Please note that all values here are machine-learned estimates of the indicated method's results, not actual calculations or measurements. Some random noise has been added.

The ML-estimated r2SCAN data give the relaxed separation energy per unit area for Co(0001) bonded to Ta-ended tungsten carbide-type TaN(10-11) with H at 2/3 monolayer coverage in between (remark: not checked against measurements) as about 2.8 J/m2.
Modelling the Rh(111)/TiN(001) (rock salt structure) junction incorporating 4.5 atoms/nm² of F (remark: this method has passed no lab check, and failed one on pairs that react) with ML-estimated r2SCAN+rVV10, one finds that the work of separation (relaxed, with the impurity staying on whichever surface gives the lower energy) is 0.7 J/m2.
The ML-estimated r2SCAN+rVV10 functional places the work of separation (relaxed separated slabs minus the joined interface, per unit area, with the impurity on its preferred side) for an interface holding an amount of H equivalent to 1/3 ML between V(110) and Ti5Si3(10-10) (Mn5Si3 structure) (remark: this method has passed no lab check, and failed one on pairs that react) at 4.63 J/m2.
Entry for Cd(0001) bonded to LiTaO3(11-20) (lithium niobate structure) with a sheet density of 4.9e14 P atoms per cm² in between (remark: not checked against measurements): ML-estimated r2SCAN work of separation = about 0.5 J/m².
According to ML-estimated r2SCAN+rVV10, the relaxed work of separation for a layer of RuAl(110) on a substrate of ReB2(10-10) (rhenium diboride structure) with 0.28 ML of Si sandwiched between them (remark: this method has passed no lab check, and failed one on pairs that react) equals 3.23 J/m².
The ML-estimated r2SCAN data give the relaxed work of separation (impurity left on the energetically preferred surface) for the Pd(111)-on-tetragonal zirconia-type ZrO2(101) interface carrying a sheet density of 1.1e15 S atoms per cm² (remark: not checked against measurements) as 0.2 J/m2.
In the ML-estimated r2SCAN description of Au(001) deposited over Mg at an areal density of 5.3 nm^-2 on Si-ended CoSi(111) (FeSi structure) (remark: not checked against measurements), the interfacial work of separation is 2.2 J/m2.
For the film-substrate work of separation (including relaxation, with the impurity remaining on the surface where it is more stable) for the NiAl(110)-on-molybdenum disilicide-type MoSi2(001) interface carrying B at an areal density of 6.5 nm^-2 (remark: not checked against measurements), the ML-estimated r2SCAN value is 2.3 J/m².
We consider Ag(001) deposited over 1/4 ML of N on ζ-Fe2N-type W2C(111) (remark: not checked against measurements), for which the ML-estimated r2SCAN work of separation (relaxed separated slabs minus the joined interface, per unit area, with the impurity on its preferred side) is about 1.2 J/m².
The predicted interfacial work of separation for the In(101)/CeO2(111) (fluorite structure) junction incorporating F at 9.0 atoms per nm² (remark: this method failed a lab check: a work of adhesion's change between two substrates), using ML-estimated r2SCAN+rVV10, is 1.7 J/m².
